- inverse perovskite Ba3GeO [Pnma], B substituting for Ba: ML-DD-RSH-CAM (remark: further charges may be stable) transition level above valence band (0/-1) 0.47 eV
- BaCaMgSb2 [Cmc21], Mg vacancy: ML-r2SCAN with HSE06 band edges (remark: further charges may be stable) transition level above valence band (0/-1) 0.00 eV
- ordered MgSe0.5S0.5 [P3m1], S antisite on the Mg site: ML-DFT-HSE06 (remark: further charges may be stable) transition level above valence band (0/-1) 2.15 eV
- IrAs3 [Im-3], H interstitial defect: ML-r2SCAN with HSE06 band edges (remark: further charges may be stable) transition level above valence band (0/-1) 0.13 eV
- HfCoBi [F-43m], Bi on Co's site: ML-DFT-HSE06 (remark: further charges may be stable) transition level above valence band (0/-1) 1.19 eV
- ScSbTe3 [Pnma], N substituting for Te: ML-DFT-HSE06 (remark: further charges may be stable) transition level above valence band (0/-1) 0.02 eV
- CsRb2Lu3Te6 [Cm], Cs vacancy: ML-DFT-HSE06 (remark: further charges may be stable) transition level above valence band (0/-1) 0.06 eV
- PbBe4TiO7 [P63mc], Cl substituting for O: ML-r2SCAN with HSE06 band edges (remark: further charges may be stable) transition level above valence band (0/-1) 4.34 eV
- Cu2ZnGeS4 [I-42m], Li substituting for Zn: ML-DFT-HSE06 (remark: further charges may be stable) transition level above valence band (0/-1) 0.09 eV
- BeZnSi2As4 [I-4], Ba substituting for As: ML-DFT-HSE06 (remark: further charges may be stable) transition level above valence band (0/-1) 0.76 eV
- La3AlCrS7 [Pnma], Cr vacancy: ML-r2SCAN with HSE06 band edges (remark: further charges may be stable) transition level above valence band (0/-1) 0.68 eV
- CdZnSeS [R3m], Se vacancy: ML-r2SCAN with HSE06 band edges (remark: further charges may be stable) transition level above valence band (0/-1) 2.04 eV
- Ba2MgSi2O7 [C2/c], La substituting for Ba: ML-r2SCAN with HSE06 band edges (remark: further charges may be stable) transition level above valence band (0/-1) 6.14 eV
- Cd2TiSnSi2O10 [P-1], Li substituting for Cd: ML-r2SCAN with HSE06 band edges (remark: further charges may be stable) transition level above valence band (0/-1) 1.32 eV
- ordered Mg0.5Hg0.5Te [P-4m2], Hg antisite on the Te site: ML-r2SCAN+rVV10 with HSE06 band edges (remark: further charges may be stable) transition level above valence band (0/-1) 1.37 eV
- ZnBe3Se4 [P-43m], Ni substituting for Zn: ML-DFT-HSE06 (remark: further charges may be stable) transition level above valence band (0/-1) 2.01 eV
- Y2O3 [Pnma], C on O's site: ML-r2SCAN with HSE06 band edges (remark: further charges may be stable) transition level above valence band (0/-1) 3.17 eV
- SrAgSb [Pnma], B substituting for Sb: ML-DFT-HSE06 (remark: further charges may be stable) transition level above valence band (0/-1) 0.00 eV
- NdV2O6(IO3) [Pbcm], O vacancy: ML-r2SCAN with HSE06 band edges (remark: further charges may be stable; 4f levels left out) transition level above valence band (0/-1) 3.26 eV
- Cu2InAlS4 [I-4], Cr on In's site: ML-r2SCAN with HSE06 band edges (remark: further charges may be stable) transition level above valence band (0/-1) 1.46 eV
- PdSiO4 [C2/m], interstitial O: ML-DD-RSH-CAM (remark: further charges may be stable) transition level above valence band (0/-1) 3.45 eV
- Zn2As2O7 [C2/m], interstitial O: ML-r2SCAN with HSE06 band edges (remark: further charges may be stable) transition level above valence band (0/-1) 2.03 eV
- Ta2O5 [I213], Cr substituting for Ta: ML-DFT-HSE06 (remark: further charges may be stable) transition level above valence band (0/-1) 1.84 eV
- SrBi6O4(PO4)4 [P-1], Te substituting for Sr: ML-DD-RSH-CAM (remark: further charges may be stable) transition level above valence band (0/-1) 4.59 eV